(211) Cs5KHgTe4O12 surface [Fm-3m, cubic], from the bulk band edges; ML-r2SCAN meta-GGA; ionization energy: 4.94 eV
Sr3CuOs2O9 [P-3m1, trigonal]; ML-HSE06 hybrid DFT; estimated band gap: 1.64 eV
MnFeRu2Al2 [P4/mmm]; ML-r2SCAN meta-GGA; estimated band gap: 0.00 eV
Ir3Ta/amorphous silica; ML-r2SCAN meta-GGA (remark: a learned potential made the glass); unrelaxed work of separation: 1.03 J/m²
Na3(NO3)2(N3) [Cmc21, orthorhombic]; ML-r2SCAN meta-GGA; estimated band gap: 3.40 eV
(100) HfPN3 surface [C2/c, monoclinic], from the bulk band edges; ML-r2SCAN meta-GGA; ionization energy: 5.71 eV
MnInGaCuAu [P21/m, monoclinic]; ML-r2SCAN+rVV10; estimated band gap: 0.00 eV
Cs4Mg3H10 [Cmce], interstitial Cu; ML-r2SCAN with HSE06 band edges (remark: further charges may be stable); transition level above valence band (0/-1): 3.52 eV
Pd2TiTe3 [P21/m]; ML-HSE06 hybrid DFT; estimated band gap: 0.00 eV
(001) Mg2Ti3 surface [Cmcm, orthorhombic]; ML-r2SCAN meta-GGA; work function: 3.81 eV
ZnAu2(CN)8·8H2O [P-1, triclinic]; ML-r2SCAN+rVV10; estimated band gap: 4.20 eV
Fr2HfI6 [Pc]; ML-r2SCAN+rVV10; bulk modulus: 11.8 GPa
β-Al0.25In0.25Ga1.5O3/β-Al1.5Ga0.5O3 on β-Ga2O3(001); an ML model of a dielectric-dependent hybrid with spin–orbit coupling (remark: this method failed a lab check); electron barrier from the first layer into the second: 1.25 eV
defect chalcopyrite zinc indium telluride (100)/cubic indium oxide (110) interface; ML-r2SCAN+rVV10 with HSE06 band edges; valence offset (film less substrate): 1.69 eV
(102) ZrFeRu2C surface [P4/mmm, tetragonal]; ML-r2SCAN meta-GGA; surface energy: 2.49 J/m2
C [P63/mmc, hexagonal], dilute-limit Al incorporation; ML-r2SCAN+rVV10; heat of solution from its element: 6.03 eV
CaMnRuNbN4 [P-421m, tetragonal]; ML-r2SCAN meta-GGA; formation energy: -0.78 eV/atom
C12H8Br2CoN4 [P-1]; ML-r2SCAN+rVV10; estimated band gap: 1.46 eV
In0.9375Ga0.0625As/Al0.9375Ga0.0625As0.3125Sb0.6875 on In0.5Al0.5As(001); ML-HSE06 with spin–orbit coupling (remark: this method failed a lab check); hole barrier from the first layer into the second: -0.10 eV
K6Si2O7 [P21/c], C on O's site; ML-HSE06 hybrid DFT (remark: further charges may be stable); transition level above valence band (0/-1): 3.58 eV
Ta3Bi [Pm-3n, cubic], Bi–Ta exchange defect, charge: 0; ML-r2SCAN meta-GGA; energy to exchange two nearby atoms: 2.32 eV
Mn2ZrS6 [P-3m1, trigonal]; ML-HSE06 hybrid DFT; electronic permittivity: 12.0
amorphous SiO2/HfO2 with an oxide layer of 50% Ca and 50% U; ML-r2SCAN meta-GGA (remark: a learned potential made the glass; this method failed a lab check; the HfO2 is largely crystalline); threshold shift: -0.382 V
MgAl2Te4 [Pna21, orthorhombic]; ML-r2SCAN+rVV10; shear modulus: 16.7 GPa
Ti2ON2 [P1, triclinic]; ML-HSE06 hybrid DFT; formation energy: -2.03 eV/atom
La2Pt2O7 [Fd-3m], (211) surface; ML-r2SCAN meta-GGA; surface energy: 1.56 J/m2
Hf2Zr3Fe4Co6 [Cmmm, orthorhombic]; ML-r2SCAN meta-GGA; plasma frequency: 3.15 eV
As4IrRh [P21/c, monoclinic], missing Rh atom; ML-r2SCAN with HSE06 band edges (remark: further charges may be stable); transition level above valence band (+1/0): 0.26 eV
stack of two GeS monolayers; ML-r2SCAN+rVV10 (remark: this method failed a lab check); work of separation: 0.461 J/m²
largely disordered Ta3Ca/amorphous zirconia; ML-r2SCAN meta-GGA (remark: a learned potential made the glass); unrelaxed work of separation: 4.31 J/m²
KZr3Fe6Co6Sb3 [P-62m, hexagonal]; ML-r2SCAN meta-GGA; estimated band gap: 0.00 eV
SrScZrN3 [C2/c, monoclinic], Cr substitutional on Zr; ML-HSE06 hybrid DFT (remark: further charges may be stable); transition level above valence band (+1/0): 0.62 eV